These calculated values have been blurred a little, so none is exact

| crystal | space group | system | functional | remark | result |
|---|---|---|---|---|---|
| wurtzite AlN | - | Y substituting for Al directly beside the Li_Al substitutional defect | approximate HSE06 | the host may rearrange around Li_Al–Y_Al(+2); the host may rearrange around Li_Al–Y_Al(+1) | transition level above valence band (+2/+1) -0.25 eV |
| o-HfO2 | Pca21 | O_i defect next to the Ti-on-Hf substitution | approximate HSE06 | - | transition level above valence band (-3/-4) 5.52 eV |
| HfZrO4 | Pc | magnesium replacing a hafnium atom beside aluminum replacing a hafnium atom, an ordered alloy | approximate HSE06 | the host may rearrange around Al_Hf–Mg_Hf(-1) | ε(-1/-3) above the valence band maximum 1.11 eV |
| SiGe, ordered as zinc blende (the real alloy is random) | - | empty Si lattice site and a vacancy left by a missing Si atom on neighbouring sites | approximate HSE06 | v_Si–v_Si(0) can rearrange into a lower defect; v_Si–v_Si(-2) can rearrange into a lower defect; v_Si–v_Si can rearrange into a lower defect | transition level above valence band (0/-2) 0.56 eV |
| rhombohedral LaAlO3 | - | O monovacancy and the Al vacancy side by side | approximate HSE06 | the host may rearrange around v_Al–v_O(+2); the host may rearrange around v_Al–v_O(+1) | ε(+2/+1) − E_V 0.49 eV |
| 4H-SiC | P63mc | B on the C site paired with substitutional Si on the C sublattice | approximate HSE06 | at or just beyond a band edge in HSE06 | position of the +2/+1 level above the VBM 0.18 eV |
| zinc-blende InP | F-43m | O at a P site next to the P vacancy | approximate HSE06 | the host may rearrange around O_P–v_P(+2); at or just beyond a band edge in HSE06 | E(+4/+2) − E_VBM -0.02 eV |
| wurtzite GaN | - | P_N-Ga_i complex | approximate HSE06 | - | thermodynamic +3/+1 level above the valence band 2.13 eV |
| rutile SnO2 | P42/mnm | nearest-neighbor pair of a Zn_Sn substitution and F substituting for O | approximate HSE06 | - | location of ε(0/-1) above the valence band edge 0.47 eV |
| 2H-WSe2 | P63/mmc | P_Se-V_W pair | approximate HSE06 | P_Se–v_W(-3) may not be converged; P_Se–v_W can rearrange into a lower defect | transition level above valence band (-2/-3) 1.21 eV |
| cubic Y2O3 | Ia-3 | one O atom in an interstitial position next to Al substituting for Y | approximate HSE06 | - | (0/-2) level measured from the valence band maximum 2.49 eV |
| β-Si3N4 | - | Hf-on-Si substitution and O occupying one N site side by side | approximate HSE06 | the host may rearrange around Hf_Si–O_N(-1) | thermodynamic -1/-3 level above the valence band 4.63 eV |